Predictions of a model fitted to DFT for materials that may not exist (not first-principles results):

Task: estimate the ML-r²SCAN result for TaAl6C4 (R-3m).
Answer: room-temperature resistivity 29.3 uOhm cm

Task: estimate the ML-r²SCAN result for ScRuSi3 (I4mm).
Answer: room-temperature resistivity 33.5 uOhm cm

Task: estimate the ML-r²SCAN result for Ti4Si3O (P6/mmm).
Answer: room-temperature resistivity 45.1 uOhm cm

Task: estimate the ML-r²SCAN result for V6CuAg3Ru3W3 (Pmmm).
Answer: room-temperature resistivity 31.6 uOhm cm

Task: estimate the ML-r²SCAN result for TaNi15Ge4 (P4/mmm).
Answer: room-temperature resistivity 48 uOhm cm

Task: estimate the ML-r²SCAN result for LiAg2In4 (P6/mmm).
Answer: room-temperature resistivity 14.4 uOhm cm

Task: estimate the ML-r²SCAN result for Lu2Hf4GaPC (I422).
Answer: room-temperature resistivity 79 uOhm cm

Task: estimate the ML-r²SCAN result for Y5GaTe4 (I4/m).
Answer: room-temperature resistivity 32.0 uOhm cm